Surrogate-model predictions

| Compound | Theory | Remark | Interface separation energy [J/m^2] |
|---|---|---|---|
| Mo₅Si₃ (101)/CrSBr (001) interface | ML-estimated r2SCAN+rVV10 | this method failed a lab check: work of separation | 0.65 |